Predictions of a model fitted to DFT for materials that may not exist (not calculations)

Compound & Space group & System & Theory & Remark & Result \\
\hline
Mo$_2$S$_3$ on top of GaN(10$\bar{1}$0) & - & - & ML-r²SCAN with HSE06 band edges & this method failed a lab check & Schottky barrier to the conduction band 1.31 eV \\
Y$_2$AlGa$_2$ & P4/mbm & (310) face & ML-r²SCAN & - & work function φ 3.76 eV \\
53SiO$_2$–40SnO$_2$–7WO$_3$ glass (mol%) & - & - & ML-r²SCAN with HSE06's shift & a learned potential made the glass; this method failed a lab check & estimated Tauc optical gap 4.02 eV \\
HfGeTe$_4$ & Cmc2$_1$ & $\mathrm{V_{Te}}$ center, optimal growth conditions for forming the defect & ML-r²SCAN+rVV10 with HSE06 band edges & further charges may be stable & defect formation energy at mid-gap 1.39 eV \\
Sc$_9$Se$_2$ & Cmc2$_1$ & neutral $\mathrm{V_{Sc}}$ center, Sc-rich conditions & ML-r²SCAN & - & defect formation enthalpy ΔH$_f$ 1.51 eV \\
MgV$_2$Ir$_3$Sb$_3$ & Cc & (31$\bar{2}$) face & ML-r²SCAN & - & H adsorption energy (r2SCAN) -0.79 eV \\
Sc$_2$Pd$_4$CuGa$_3$ & P$\bar{4}$m2 & - & ML-r²SCAN & - & E$_{form}$ -0.69 eV/atom \\
Fe(110) contact to ML Sb$_2$Te$_3$ & - & - & ML-r²SCAN+rVV10 & - & unrelaxed W$_{sep}$ 2.26 J m⁻² \\
Ge$_{44}$Sb$_{17}$Te$_{39}$ glass & - & - & ML-r²SCAN & a learned potential made the glass & static relative permittivity 33.4 \\
PtCoO$_2$(0001) [R$\bar{3}$m]/Zr(10$\bar{1}$0) [P6$_3$/mmc] junction & - & - & ML-r²SCAN+rVV10 & this method failed a lab check & ideal work of separation (W$_{sep}$) 6.85 J m⁻² \\
Sn(100)/fluorite-type PbF$_2$(111) stack & - & - & ML-r²SCAN+rVV10 & this method failed a lab check & separation work 0.38 J m⁻² \\
AgScSnSeS2 & Cmcm & (100) surface & ML-r²SCAN+rVV10 & - & specific surface energy 0.47 J m⁻² \\
LiHfZr$_2$Co$_{14}$Ni$_{15}$ & P4/nmm & (001) face & ML-r²SCAN & - & specific surface energy 1.71 J m⁻² \\
Ba3SrZn2 & P4/mmm & - & ML-r²SCAN & - & estimated electronic band gap 0.00 eV \\
tristrontium aluminate (Sr$_3$Al$_2$O$_6$) & I4/mmm & (001) face, from the bulk band edges & ML-HSE06 & - & ionization potential (IP) 4.48 eV \\
interface between crystalline HfRe and amorphous Al$_2$O$_3$ & - & - & ML-r²SCAN & a learned potential made the glass; this method failed a lab check & effective work function 3.82 eV \\